Learned estimates of DFT results for known or invented materials (not simulated directly)

With ML-r2SCAN+rVV10, we obtain for RuAl(110) on HfGeO4(001) (scheelite structure) (remark: this method failed a lab check) a work of separation of 1.5 J/m2.